Estimated by a model fitted to DFT

| Compound | Functional | Work of separation [J/m²] |
|---|---|---|
| FeB-type ZrGe (010) on top of tetragonal ZrSiS (001) | estimated r2SCAN+rVV10 | 1.37 |
| tetragonal Cu2CdSiTe4 (110) on top of trigonal Te (10-10) | estimated r2SCAN+rVV10 | 0.41 |
| tetragonal TiAl (110) on top of hexagonal MoN (10-10) | estimated r2SCAN+rVV10 | 4.09 |
| orthorhombic perovskite NdGaO3 (001) on top of cubic NaCl (110) | estimated r2SCAN+rVV10 | 1.03 |